ML-r2SCAN+rVV10 predicts that amorphous Ge₃Si₁₂As₄₃Se₄₂ (remark: a learned potential made the glass) has a material density of 4.09 g/cm³.